# Machine-learning estimates for possibly hypothetical materials

crystal & theory & remark & work of interfacial separation [J/m²] \\
\hline
P63/mmc AuSn(10-11) deposited on Cmcm V2B3(010) & ML-r2SCAN+rVV10 & this method failed a lab check & 3.3 \\
Pnma diniobium carbide (100) deposited on R-3m barium hexafluorogermanate (01-12) & ML-r2SCAN+rVV10 & this method failed a lab check & 1.1 \\
Cmcm titanium disilicide (001) deposited on P63mc gallium nitride (0001)A & ML-r2SCAN+rVV10 & this method failed a lab check & 3.0 \\
Fm-3m calcium sulfide (100) deposited on Fd-3m zinc thioaluminate (100) & ML-r2SCAN+rVV10 & this method failed a lab check & 0.5 \\